Estimated by a model fitted to DFT

ML-r²SCAN+rVV10 predicts that a film of Cu(111) on DyCl3(010) (remark: this method failed a lab check: work of separation) has an interface separation energy of 0.6 J m⁻².

ML-r²SCAN+rVV10 predicts that a film of La2BiO2(103) on Hf(10-11) has an interface separation energy of 2.3 J m⁻².